Estimated by a model fitted to DFT

CuAu-type InGaAs2, complex of Sc on the In site and Si at an In site, an ordered alloy | estimated HSE06 | binding energy (positive if they attract) (Sc_In(0) + Si_In(+1) → Sc_In–Si_In(+1)): -0.02 eV
diamond-cubic Ge (Fd-3m), Zn_Ge substitution beside B at a Ge site | ML-HSE06 | binding energy (positive if they attract) (Fermi level at the conduction band's bottom): -0.6 eV